Estimates for ideal, clean interfaces

surrogate r²SCAN+rVV10 gives the BaO-ended BaTiO<sub>3</sub>(001) (cubic perovskite type)–Ag(111) interface (remark: this method failed a lab check: a work of adhesion's change between two substrates) an ideal work of separation of 0.6 J/m². surrogate r²SCAN+rVV10 gives Mg(10-10) deposited on Pt<sub>2</sub>Te<sub>3</sub>(0001) an ideal work of separation of 0.8 J/m². surrogate r²SCAN+rVV10 predicts that BaF<sub>2</sub>(111) deposited on K<sub>3</sub>As(0001) has an ideal work of separation of 0.3 J/m². surrogate r²SCAN+rVV10 gives Hf(10-10) deposited on CdBr<sub>2</sub>(0001) (remark: this method failed a lab check: work of separation) an ideal work of separation of 0.7 J/m². surrogate r²SCAN+rVV10 predicts that Fd-3m CoAl2O4(100) on Cmc21 BaMgF4(010) has an ideal work of separation of 1 J/m². surrogate r²SCAN+rVV10 gives Pm-3m AuZn(110) on F-43m ZnTe(110) (remark: this method failed a lab check: work of separation) an ideal work of separation of 0.8 J/m². surrogate r²SCAN+rVV10 predicts that WC(11-20) deposited on LaPd<sub>3</sub>(111) has an ideal work of separation of 3.6 J/m². surrogate r²SCAN+rVV10 gives the Nb-ended Nb<sub>2</sub>AlC(0001) (211 MAX type)–Ta(110) interface (remark: this method has passed no lab check, and failed one on pairs that react) an ideal work of separation of 5.5 J/m². surrogate r²SCAN+rVV10 predicts that the Pd<sub>2</sub>Si(11−21) (Fe2P type)–La(111) interface (remark: this method has passed no lab check, and failed one on pairs that react) has an ideal work of separation of 2.9 J/m². surrogate r²SCAN+rVV10 gives Bi<sub>3</sub>Se<sub>4</sub>(0001) deposited on Zr<sub>5</sub>Te<sub>4</sub>(110) an ideal work of separation of 0.8 J/m². surrogate r²SCAN+rVV10 gives ThIr<sub>5</sub>(10-10) deposited on CuTe(001) an ideal work of separation of 2 J/m². surrogate r²SCAN+rVV10 gives AcH<sub>2</sub>(110) deposited on Ti<sub>8</sub>C<sub>5</sub>(0001) an ideal work of separation of 1.8 J/m².